# Machine-learning estimates for possibly hypothetical materials (not first-principles results)

crystal  theory  remark  mean coordination
a-Ag–Ge–Si–Se (5 at.% Ag, 25 at.% Ge, 8 at.% Si and 62 at.% Se)  ML-r²SCAN+rVV10  a learned potential made the glass  2.8
a-In–As–Te–Se (24 at.% In, 4 at.% As, 28 at.% Te and 44 at.% Se)  ML-r²SCAN+rVV10  a learned potential made the glass  3.1
amorphous W31B26H12N31 at 2.500 g/cm³  ML-r²SCAN+rVV10  a learned potential made the glass; the potential biases the coordination  4.5
a-Bi–Ga–S (23 at.% Bi, 9 at.% Ga and 68 at.% S)  ML-r²SCAN+rVV10  a learned potential made the glass  3.1
amorphous boron-nitrogen (90 at.% B and 10 at.% N, mass density 1.759 g cm⁻³)  ML-r²SCAN+rVV10  a learned potential made the glass; the potential biases the coordination  4.8
a-Al–H (88 at.% Al and 12 at.% H, mass density 2.246 g cm⁻³)  ML-r²SCAN+rVV10  a learned potential made the glass; the potential biases the coordination  5.7
amorphous Nb64C23H8O5 at 2.171 g/cm³  ML-r²SCAN+rVV10  a learned potential made the glass; the potential biases the coordination  7.5
amorphous Ge15Sb3Te82  ML-r²SCAN+rVV10  a learned potential made the glass  2.5
amorphous Co–Hf–B alloy (73 at.% Co, 6 at.% Hf and 21 at.% B)  ML-r2SCAN  a learned potential made the glass  12.1
a-Sc–As–H (72 at.% Sc, 7 at.% As and 21 at.% H, mass density 2.461 g cm⁻³)  ML-r²SCAN+rVV10  a learned potential made the glass; the potential biases the coordination  8.0
amorphous Ti27Ga18Te55  ML-r²SCAN+rVV10  a learned potential made the glass  4.8
a-BH (atomic ratio B:H = 66:34, mass density 2.080 g cm⁻³)  ML-r²SCAN+rVV10  a learned potential made the glass; the potential biases the coordination  6.2
amorphous Nb–Co–Hf alloy (48 at.% Nb, 48 at.% Co and 4 at.% Hf)  ML-r2SCAN  a learned potential made the glass  12.5
a-Ag–Ge–Se–S (5 at.% Ag, 28 at.% Ge, 45 at.% Se and 22 at.% S)  ML-r²SCAN+rVV10  a learned potential made the glass  2.8
amorphous W–Zn–Al alloy (51 at.% W, 31 at.% Zn and 18 at.% Al)  ML-r2SCAN  a learned potential made the glass  12.3
a-As–Te–Se (27 at.% As, 43 at.% Te and 30 at.% Se)  ML-r²SCAN+rVV10  a learned potential made the glass  2.3
a-Mn–Si–N–H (33 at.% Mn, 41 at.% Si, 14 at.% N and 12 at.% H, mass density 2.561 g cm⁻³)  ML-r²SCAN+rVV10  a learned potential made the glass; the potential biases the coordination  5.4
a-Sr–Ta–O–H (37 at.% Sr, 21 at.% Ta, 5 at.% O and 37 at.% H, mass density 2.209 g cm⁻³)  ML-r²SCAN+rVV10  a learned potential made the glass; the potential biases the coordination  6.5
amorphous Si23Ag18S59  ML-r²SCAN+rVV10  a learned potential made the glass  3.3
amorphous Fe–Al–Si alloy (68 at.% Fe, 8 at.% Al and 24 at.% Si)  ML-r2SCAN  a learned potential made the glass  12.3
amorphous W–Hf–Si–B alloy (60 at.% W, 21 at.% Hf, 4 at.% Si and 15 at.% B)  ML-r2SCAN  a learned potential made the glass  12.2
amorphous Fe–Co–Ni–B alloy (61 at.% Fe, 17 at.% Co, 7 at.% Ni and 15 at.% B)  ML-r2SCAN  a learned potential made the glass  12.3
amorphous Cu–Y–Ti–Si alloy (66 at.% Cu, 20 at.% Y, 6 at.% Ti and 8 at.% Si)  ML-r2SCAN  a learned potential made the glass  11.7
a-Nb–Ag–S (16 at.% Nb, 6 at.% Ag and 78 at.% S)  ML-r²SCAN+rVV10  a learned potential made the glass  3.0